Estimated by a model fitted to DFT

[ML-estimated HSE06] wurtzite AlN in P63mc, nearest-neighbour configuration of an interstitial Ni atom and As at a site normally held by N: binding energy (positive if they attract) (As_N(+1) + Ni_i(+1) → As_N–Ni_i(+2)) = 0.67 eV
[estimated HSE06] β-Ga2O3, complex of the Sb-on-Ga substitution and Mo occupying one Ga site at nearest-neighbour separation: energy released by the reaction Mo_Ga(+1) + Sb_Ga(+2) → Mo_Ga–Sb_Ga(+3) = -0.6 eV